Estimates for ideal, clean interfaces

At the estimated r2SCAN+rVV10 level, the Y$_{4}$C$_{5}$(010) (Pbam)/TiSi$_{2}$(010) (Fddd) interface shows a work of interfacial separation of 2.5 J/m2. At the estimated r2SCAN+rVV10 level, Nb(110)/V$_{2}$C(110) (remark: this method has passed no lab check, and failed one on pairs that react) shows a work of separation (WoS) of 4.5 J/m2. According to estimated r2SCAN+rVV10, P6/mmm ThNi2(0001) on I4/mmm Ba2ZrS4(001) (remark: this method failed a lab check: work of separation) has a work of interfacial separation of 1.5 J/m2. According to estimated r2SCAN+rVV10, P63/mmc YSF(0001) on P63mc CdS(10-10) has a work of interfacial separation of 0.9 J/m2. According to estimated r2SCAN+rVV10, the Ag(100) (Fm$\bar{3}$m)/TaSi$_{2}$(10$\bar{1}$0) (P6$_{4}$22) interface has a work of interfacial separation of 2.2 J/m2. According to estimated r2SCAN+rVV10, Pm-3m YZn(110) on F-43m NdPdBi(110) (remark: this method failed a lab check: work of separation) has a work of interfacial separation of 2.1 J/m2. According to estimated r2SCAN+rVV10, the TiO$_{2}$(100) (P4$_{2}$/mnm)/CaBr$_{2}$(100) (Pnnm) interface has a work of interfacial separation of 0.6 J/m2. At the estimated r2SCAN+rVV10 level, P6/mmm TiB2(10-12) on P4/nmm Ta2Se(001) shows a work of interfacial separation of 1.3 J/m2. At the estimated r2SCAN+rVV10 level, the Ir$_{3}$Si(001) (I4/mcm)/BaTiF$_{6}$(10$\bar{1}$0) (R$\bar{3}$m) interface (remark: this method failed a lab check: work of separation) shows a work of interfacial separation of 0.4 J/m2. At the estimated r2SCAN+rVV10 level, the ZrTe$_{2}$(0001) (P$\bar{3}$m1)/VIr$_{3}$(111) (Pm$\bar{3}$m) interface shows a work of interfacial separation of 1.3 J/m2. At the estimated r2SCAN+rVV10 level, the ZrB$_{2}$(10$\bar{1}$1) (P6/mmm)/TbZn(110) (Pm$\bar{3}$m) interface shows a work of interfacial separation of 2.8 J/m2. According to estimated r2SCAN+rVV10, P63/mmc NiSb(10-10) on Fm-3m Th(100) has a work of interfacial separation of 2.3 J/m2. At the estimated r2SCAN+rVV10 level, the Ru(0001) (P6$_{3}$/mmc)/BeS(111)A (F$\bar{4}$3m) interface (remark: this method failed a lab check: work of separation) shows a work of interfacial separation of 1.7 J/m2. According to estimated r2SCAN+rVV10, the Co$_{2}$B(101) (I4/mcm)/Au(111) (Fm$\bar{3}$m) interface has a work of interfacial separation of 3 J/m2. According to estimated r2SCAN+rVV10, the BaMg$_{2}$Sb$_{2}$(0001) (P$\bar{3}$m1)/ZnSe(111)A (F$\bar{4}$3m) interface has a work of interfacial separation of 0.8 J/m2. According to estimated r2SCAN+rVV10, Fe(110)/Al-terminated Nb$_{2}$AlC(0001) (remark: this method has passed no lab check, and failed one on pairs that react) has a work of separation (WoS) of 3.8 J/m2. At the estimated r2SCAN+rVV10 level, the ThN(100) (Fm$\bar{3}$m)/MoSi$_{2}$(001) (I4/mmm) interface shows a work of interfacial separation of 2.6 J/m2. According to estimated r2SCAN+rVV10, P63/mmc Ti2AlC(0001) on Fm-3m Mg2Si(111) (remark: this method failed a lab check: work of separation) has a work of interfacial separation of 2.2 J/m2. At the estimated r2SCAN+rVV10 level, the BaSnO$_{3}$(100) (Pm$\bar{3}$m)/LaN(100) (Fm$\bar{3}$m) interface shows a work of interfacial separation of 1.9 J/m2. According to estimated r2SCAN+rVV10, the LaBi(100) (Fm$\bar{3}$m)/Pd$_{2}$Si(0001) (P$\bar{6}$2m) interface has a work of interfacial separation of 1.7 J/m2. According to estimated r2SCAN+rVV10, the NaInS$_{2}$(10$\bar{1}$4) (R$\bar{3}$m)/RbLaO$_{2}$(10$\bar{1}$4) (R$\bar{3}$m) interface has a work of interfacial separation of 0.9 J/m2. At the estimated r2SCAN+rVV10 level, the BaMg$_{2}$Sb$_{2}$(0001) (P$\bar{3}$m1)/ZnSiN$_{2}$(100) (Pna2$_{1}$) interface shows a work of interfacial separation of 1.4 J/m2. At the estimated r2SCAN+rVV10 level, the Sr$_{3}$As$_{4}$(010) (Fdd2)/GaP(100) (F$\bar{4}$3m) interface shows a work of interfacial separation of 1 J/m2. At the estimated r2SCAN+rVV10 level, the W(100) (Pm$\bar{3}$n)/LaPt$_{2}$(100) (Fd$\bar{3}$m) interface shows a work of interfacial separation of 3.8 J/m2. According to estimated r2SCAN+rVV10, the Cu$_{3}$Al(001) (Pmmn)/Bi$_{3}$Se$_{4}$(0001) (R$\bar{3}$m) interface has a work of interfacial separation of 1.2 J/m2. At the estimated r2SCAN+rVV10 level, the TaN(10$\bar{1}$0) (P$\bar{6}$m2)/NbGa$_{3}$(001) (I4/mmm) interface shows a work of interfacial separation of 2.4 J/m2. According to estimated r2SCAN+rVV10, P-3m1 TiSe2(0001) on Cmcm BaPd(010) has a work of interfacial separation of 1.2 J/m2. According to estimated r2SCAN+rVV10, Fm-3m Pb(100) on P63/mcm Nb5N6(0001) has a work of interfacial separation of 1.6 J/m2. At the estimated r2SCAN+rVV10 level, the PrMg$_{2}$(100) (Fd$\bar{3}$m)/NbO(100) (Pm$\bar{3}$m) interface shows a work of interfacial separation of 2.7 J/m2. According to estimated r2SCAN+rVV10, I-42d CdSnAs2(110) on Pna21 ZnCl2(010) has a work of interfacial separation of 0.6 J/m2. At the estimated r2SCAN+rVV10 level, the MgSiAs$_{2}$(101) (I$\bar{4}$2d)/LaSeF(10$\bar{1}$0) (P6$_{3}$/mmc) interface shows a work of interfacial separation of 0.7 J/m2. At the estimated r2SCAN+rVV10 level, the Ac(100) (Fm$\bar{3}$m)/TbHg(100) (Pm$\bar{3}$m) interface shows a work of interfacial separation of 2.1 J/m2.